Machine-learning estimates, not calculations

Fm-3m LaSb(100) on P63/mmc Ti3AlC2(0001) / estimated r²SCAN+rVV10 / work per unit area to separate the interface into two free surfaces 2.34 J m-2
Fd-3m MgCu2(111) on I4/mmm La2BiO2(101) / estimated r²SCAN+rVV10 / work per unit area to separate the interface into two free surfaces 1.55 J m-2
thortveitite-type In₂Si₂O₇(110)/rhombohedral YOF(011̄2) junction / estimated r²SCAN+rVV10 / work per unit area to separate the interface into two free surfaces 1.43 J m-2
monoclinic NbTe₂(201̄)/rhombohedral Sr₃P₂O₈(0001) junction / estimated r²SCAN+rVV10 (remark: this method failed a lab check: work of separation) / work per unit area to separate the interface into two free surfaces 0.34 J m-2
Fd-3m LaPt2(110) on Fm-3m K2PtCl6(110) / estimated r²SCAN+rVV10 (remark: this method failed a lab check: work of separation) / work per unit area to separate the interface into two free surfaces 2.01 J m-2
Fm-3m Th(111) on P-3m1 CaCd2Sb2(01-11) / estimated r²SCAN+rVV10 (remark: this method failed a lab check: work of separation) / work per unit area to separate the interface into two free surfaces 1.54 J m-2
orthorhombic Ru₅Si₃(010)/L12 ScRh₃(100) junction / estimated r²SCAN+rVV10 / work per unit area to separate the interface into two free surfaces 4.35 J m-2
tetragonal Hf₂Si(101)/tetragonal Fe₂B(101) junction / estimated r²SCAN+rVV10 / work per unit area to separate the interface into two free surfaces 3.86 J m-2
Pnma MoGe2(001) on Fm-3m Cu(111) / estimated r²SCAN+rVV10 / work per unit area to separate the interface into two free surfaces 2.99 J m-2
layered LiNbO₂(0001)/hexagonal Na₃As(0001) junction / estimated r²SCAN+rVV10 / work per unit area to separate the interface into two free surfaces 1.1 J m-2
orthorhombic ZrPtGe(100)/orthorhombic Cr₃C₂(001) junction / estimated r²SCAN+rVV10 / work per unit area to separate the interface into two free surfaces 4.07 J m-2
pyrite-type PtAs₂(100)/cubic TiNiSn(110) junction / estimated r²SCAN+rVV10 / work per unit area to separate the interface into two free surfaces 2.6 J m-2
monoclinic Ni₃Sn₄(100)/η′-Cu₆Sn₅(110) junction / estimated r²SCAN+rVV10 / work per unit area to separate the interface into two free surfaces 2.47 J m-2
Sb(0001) on an YB-terminated YB₂(112̄1) (aluminium diboride type) substrate / estimated r²SCAN+rVV10 (remark: this method has passed no lab check, and failed one on pairs that react) / reversible work per unit area to separate the interface into two free surfaces 0.91 J m-2
hexagonal WC(101̄0)/stannite Cu₂CdSnTe₄(103) junction / estimated r²SCAN+rVV10 (remark: this method failed a lab check: work of separation) / work per unit area to separate the interface into two free surfaces 1.23 J m-2
cubic K₂Se(110)/post-perovskite CaPtO₃(110) junction / estimated r²SCAN+rVV10 / work per unit area to separate the interface into two free surfaces 1.22 J m-2